| formula | space group | case | theory | remark | result |
|---|---|---|---|---|---|
| Al3Si | P21/m | (011) surface | ML-r2SCAN | - | work function Φ 4.19 eV |
| CoLa2SrO6 | Cmmm | - | ML-r²SCAN+U | - | predicted band gap 1.26 eV |
| TlLi2NaCl6 | R3 | - | ML-r2SCAN | - | predicted band gap 2.76 eV |
| crystalline Pd3Ir/ZrO2 interface, interfacial oxygen 4.5 nm⁻² | - | - | ML-r2SCAN | a learned potential made the glass | ideal work of separation with unrelaxed surfaces 2.02 J m⁻² |